Machine-learning estimates, not calculations

* Fm3̄m Ir₂P(110)/I4/mmm TaNi₂(001) junction: ML-predicted r²SCAN+rVV10 work of separation per unit area 4.31 J/m2
* F4̄3m ScPtSb(110)/R3̄m B₆As(101̄1) junction: ML-predicted r²SCAN+rVV10 work of separation per unit area 2.21 J/m2
* Fm-3m Cu(100) on Pm-3m PrB6(111): ML-predicted r²SCAN+rVV10 work of separation per unit area 2.29 J/m2
* C2/m CuAl(001)/Cmc2₁ Sr₂Nb₂O₇(010) junction: ML-predicted r²SCAN+rVV10 (remark: this method failed a lab check: work of separation) work of separation per unit area 1.42 J/m2
* P4mm PbTiO₃(100)/Fd3̄m Co₃O₄(100) junction: ML-predicted r²SCAN+rVV10 work of separation per unit area 2.45 J/m2
* Pm3̄m KHgF₃(100)/I4̄2d CuPN₂(101) junction: ML-predicted r²SCAN+rVV10 work of separation per unit area 2 J/m2
* Pbam Ru₅Si₃(110)/Cmcm Pd₃S(110) junction: ML-predicted r²SCAN+rVV10 work of separation per unit area 3.57 J/m2
* Cu₃Au(111) coating on MgF₂(110): ML-predicted r²SCAN+rVV10 (remark: this method failed a lab check: a work of adhesion's change between two substrates) interface separation energy 0.53 J/m2
* Pca2₁ Bi₂MoO₆(100)/Aem2 Bi₂TeO₅(100) junction: ML-predicted r²SCAN+rVV10 work of separation per unit area 0.53 J/m2
* Fe(110) on ZrC(110) (rock salt structure): ML-predicted r²SCAN+rVV10 (remark: this method has passed no lab check, and failed one on pairs that react) interface separation energy 4.54 J/m2
* I4₁md TaP(101)/F4̄3m CdTe(110) junction: ML-predicted r²SCAN+rVV10 (remark: this method failed a lab check: work of separation) work of separation per unit area 1.3 J/m2
* P63/mcm Nb5N6(10-10) on Im-3m Cr(110): ML-predicted r²SCAN+rVV10 work of separation per unit area 3.65 J/m2
* Pm3̄m TiRe(100)/Pnnm PtO₂(110) junction: ML-predicted r²SCAN+rVV10 (remark: this method failed a lab check: work of separation) work of separation per unit area 5.96 J/m2
* C2/m Ga₂O₃(100)/R3̄m LaCuO₂(011̄2) junction: ML-predicted r²SCAN+rVV10 work of separation per unit area 0.89 J/m2
* I4/mmm In(001)/R3̄m Bi₄Se₃(0001) junction: ML-predicted r²SCAN+rVV10 work of separation per unit area 0.5 J/m2
* Fm-3m Pt(100) on I-4 Cu2ZnSnS4(100): ML-predicted r²SCAN+rVV10 (remark: this method failed a lab check: work of separation) work of separation per unit area 2.55 J/m2
* P6₃/mmc La(0001)/P6₃/mmc BaAgSb(0001) junction: ML-predicted r²SCAN+rVV10 (remark: this method failed a lab check: work of separation) work of separation per unit area 1.07 J/m2
* Pm3̄m YPd₃(110)/R3̄ Ba₂BiSbO₆(011̄2) junction: ML-predicted r²SCAN+rVV10 (remark: this method failed a lab check: work of separation) work of separation per unit area 1.66 J/m2
* Cmcm TaB(010) on I4/mcm W5Si3(110): ML-predicted r²SCAN+rVV10 work of separation per unit area 5.18 J/m2
* Pa-3 MgTe2(100) on P63mc CdS(11-20): ML-predicted r²SCAN+rVV10 work of separation per unit area 0.92 J/m2
* P4₂/mnm IrO₂(110)/P6/mmm HfB₂(0001) junction: ML-predicted r²SCAN+rVV10 work of separation per unit area 5.75 J/m2
* Pm3̄m BaMoO₃(111)/R3̄c InF₃(112̄0) junction: ML-predicted r²SCAN+rVV10 (remark: this method failed a lab check: work of separation) work of separation per unit area 2.59 J/m2
* Fm-3m Au(100) on P-4m2 InGaSb2(001) [zincblende (100)]: ML-predicted r²SCAN+rVV10 (remark: this method failed a lab check: work of separation) work of separation per unit area 1.45 J/m2
* Pm-3m LuMg(111) on P6/mmm AlB2(0001): ML-predicted r²SCAN+rVV10 work of separation per unit area 3.81 J/m2
* Rh(111) coating on Ni₂B(112): ML-predicted r²SCAN+rVV10 (remark: this method has passed no lab check, and failed one on pairs that react) interface separation energy 4.57 J/m2
* I4/mmm MoSi₂(001)/R3̄m CsICl₂(011̄2) junction: ML-predicted r²SCAN+rVV10 (remark: this method failed a lab check: work of separation) work of separation per unit area 1.21 J/m2
* P21/m TaSe3(001) on Cmcm ScGe(010): ML-predicted r²SCAN+rVV10 work of separation per unit area 1.39 J/m2
* I4/mcm W₅Si₃(101)/Pnnm CrB₄(001) junction: ML-predicted r²SCAN+rVV10 work of separation per unit area 4.82 J/m2
* P6₃/mmc Hf₂S(101̄2)/Pnma Ir₂Si(001) junction: ML-predicted r²SCAN+rVV10 work of separation per unit area 5 J/m2
* Cmcm Zr₃AlN(010)/Pnma BaI₂(001) junction: ML-predicted r²SCAN+rVV10 (remark: this method failed a lab check: work of separation) work of separation per unit area 1.01 J/m2
* Pm3̄m Ba₃SnO(111)/R3̄m Bi₃Se₄(0001) junction: ML-predicted r²SCAN+rVV10 work of separation per unit area 1.53 J/m2
* Pm3̄m HfRu(110)/P3̄m1 MgCl₂(0001) junction: ML-predicted r²SCAN+rVV10 (remark: this method failed a lab check: work of separation) work of separation per unit area 0.27 J/m2